Properties predicted by machine learning for materials that may not exist

Calculations on UNb<sub>2</sub>Zr<sub>3</sub> in P4/mmm, no. 123 with ML-r²SCAN yield a light transmittance τ<sub>v</sub> of a 10 nm layer of 21 %.